Rough figures, taken from calculations and perturbed at random

Task: estimate the approximate HSE06 result for the Hf-on-Al substitution and one Y atom in place of a host Al atom side by side in α-Al2O3 (remark: some electrons of Hf_Al–Y_Al(-2) may be the host's own; some electrons of Hf_Al–Y_Al(-3) may be the host's own).
Answer: transition level above valence band (-2/-3) 8.4 eV

Q: What does approximate HSE06 give for O substituting for C next to Ti substituting for Si in 4H-SiC?
A: The location of ε(0/-1) above the valence band edge is 2.7 eV.

Q: What does approximate HSE06 give for Ta substituting for Hf beside La substituting for Hf in HfZrO4 in Pc (an ordered alloy) (remark: the host may rearrange around La_Hf–Ta_Hf(+2))?
A: The +2/+1 level, VBM-referenced is 0.41 eV.

Q: What does approximate HSE06 give for the N_O-N_O pair in cubic Sc2O3 in Ia-3?
A: The thermodynamic charge transition level (+1/-2) from the valence band is 2.98 eV.